Machine-learning estimates, not calculations

Task: estimate the ML-estimated r2SCAN+rVV10 result for a CuAlTe2(001) [I-42d]/Ga2O3(0001) [R-3c] junction.
Answer: W_sep 0.4 J/m^2

Task: estimate the ML-estimated r2SCAN+rVV10 result for a Cr(100) [Im-3m]/RuAl(100) [Pm-3m] junction.
Answer: W_sep 7.4 J/m^2

Q: What does ML-estimated r2SCAN+rVV10 give for a Ho(0001) [P63/mmc]/TiN(100) [Fm-3m] junction?
A: The W_sep is 2.4 J/m^2.

Task: estimate the ML-estimated r2SCAN+rVV10 result for a Sc5Si3(10-10) [P63/mcm]/La3TaO7(001) [Cmcm] junction (remark: this method failed a lab check: work of separation).
Answer: W_sep 2.1 J/m^2

Q: What does ML-estimated r2SCAN+rVV10 give for a CuScO2(10-10) [P63/mmc]/CsCl(110) [Pm-3m] junction?
A: The W_sep is 0.4 J/m^2.

Q: What does ML-estimated r2SCAN+rVV10 give for a MgAg(110) [Pm-3m]/Th(111) [Fm-3m] junction?
A: The W_sep is 2 J/m^2.

Task: estimate the ML-estimated r2SCAN+rVV10 result for a SrHg(100) [Pm-3m]/CuAu(110) [P4/mmm] junction.
Answer: W_sep 2.2 J/m^2

Task: estimate the ML-estimated r2SCAN+rVV10 result for a NiGe(101) [Pnma]/GdGaO3(100) [Pnma] junction (remark: this method failed a lab check: work of separation).
Answer: W_sep 1.5 J/m^2